Rough figures, taken from calculations and perturbed at random

Crystal & Symmetry & Case & Method & Fixed-charge binding energy for Mg_Al(+1) + H_i(+1) → Mg_Al–H_i(+2) [eV] \\
\hline
alpha-Al2O3 & R-3c & complex of magnesium on the aluminum site and a H_i interstitial & approximate HSE06 & 0.59 \\